Ba2SSe (Cm), K on Ba's site
functional: ML-r²SCAN+rVV10 with HSE06 band edges
remark: further charges may be stable
transition level ε(1−/0) measured from the VBM: 0.42 eV